amorphous In33W30Zn20Se17 oxide by ML-r2SCAN with HSE06's shift (remark: a learned potential made the glass; this method failed a lab check) -> predicted Tauc gap 3.98 eV
GeSiTe glass (atomic ratio Ge:Si:Te = 32:30:38) by ML-r2SCAN with HSE06's shift (remark: a learned potential made the glass; this method failed a lab check) -> predicted Tauc gap 0.64 eV
Zr20.8La15.1O64.2 glass by ML-r2SCAN with HSE06's shift (remark: a learned potential made the glass; this method failed a lab check) -> predicted Tauc gap 5.20 eV
Al23.6B8.9Si6.2O61.2 glass by ML-r2SCAN with HSE06's shift (remark: a learned potential made the glass; this method failed a lab check) -> predicted Tauc gap 6.30 eV
SnGeSbSe glass (atomic ratio Sn:Ge:Sb:Se = 7:24:46:23) by ML-r2SCAN with HSE06's shift (remark: a learned potential made the glass; this method failed a lab check) -> predicted Tauc gap 0.27 eV
amorphous Ge18S44Se21Te17 by ML-r2SCAN with HSE06's shift (remark: a learned potential made the glass; this method failed a lab check) -> predicted Tauc gap 1.42 eV
Pb16.1Te14.5Bi9.7O59.7 glass by ML-r2SCAN with HSE06's shift (remark: a learned potential made the glass; this method failed a lab check) -> predicted Tauc gap 3.25 eV
InSbTe glass (atomic ratio In:Sb:Te = 14:28:58) by ML-r2SCAN with HSE06's shift (remark: a learned potential made the glass; this method failed a lab check) -> predicted Tauc gap 0.72 eV
Si25.5Ca13.7O52.9N7.9 glass by ML-r2SCAN with HSE06's shift (remark: a learned potential made the glass; this method failed a lab check) -> predicted Tauc gap 5.83 eV
GePTeSe glass (atomic ratio Ge:P:Te:Se = 15:5:21:59) by ML-r2SCAN with HSE06's shift (remark: a learned potential made the glass; this method failed a lab check) -> predicted Tauc gap 1.24 eV
P18.9Sc16.1O52.7N12.4 glass by ML-r2SCAN with HSE06's shift (remark: a learned potential made the glass; this method failed a lab check) -> predicted Tauc gap 4.98 eV
InGeSeS glass (atomic ratio In:Ge:Se:S = 9:16:22:53) by ML-r2SCAN with HSE06's shift (remark: a learned potential made the glass; this method failed a lab check) -> predicted Tauc gap 2.04 eV
amorphous Ti56Ta44 oxide by ML-r2SCAN with HSE06's shift (remark: a learned potential made the glass; this method failed a lab check) -> predicted Tauc gap 4.19 eV
Si33.8Y5.5O30.3N30.3 glass by ML-r2SCAN with HSE06's shift (remark: a learned potential made the glass; this method failed a lab check) -> predicted Tauc gap 4.79 eV
Mg41Bi7.2O51.8 glass by ML-r2SCAN with HSE06's shift (remark: a learned potential made the glass; this method failed a lab check) -> predicted Tauc gap 3.47 eV
amorphous Si70Zr22Fe8 oxide by ML-r2SCAN with HSE06's shift (remark: a learned potential made the glass; this method failed a lab check) -> predicted Tauc gap 5.52 eV
amorphous Zn54Co46 oxynitride with 37% N by ML-r2SCAN with HSE06's shift (remark: a learned potential made the glass; this method failed a lab check) -> predicted Tauc gap 2.53 eV
InGeSe glass (atomic ratio In:Ge:Se = 23:16:61) by ML-r2SCAN with HSE06's shift (remark: a learned potential made the glass; this method failed a lab check) -> predicted Tauc gap 1.41 eV
Ga22.8Zn15.2Mg5.2Al4.3O35.1N17.3 glass by ML-r2SCAN with HSE06's shift (remark: a learned potential made the glass; this method failed a lab check) -> predicted Tauc gap 2.66 eV
AsSeS glass (atomic ratio As:Se:S = 18:65:17) by ML-r2SCAN with HSE06's shift (remark: a learned potential made the glass; this method failed a lab check) -> predicted Tauc gap 1.60 eV
Hf30Al5.8Zr2.7O36.3N25.2 glass by ML-r2SCAN with HSE06's shift (remark: a learned potential made the glass; this method failed a lab check) -> predicted Tauc gap 3.45 eV
Ti13Zr11.9Sc4.8Hf4.4O65.9 glass by ML-r2SCAN with HSE06's shift (remark: a learned potential made the glass; this method failed a lab check) -> predicted Tauc gap 4.33 eV
amorphous As10Se80Te10 by ML-r2SCAN with HSE06's shift (remark: a learned potential made the glass; this method failed a lab check) -> predicted Tauc gap 1.22 eV
glassy GaAsSb (atomic ratio Ga:As:Sb = 63:11:26) by ML-r2SCAN with HSE06's shift (remark: a learned potential made the glass; this method failed a lab check) -> predicted Tauc gap 0.56 eV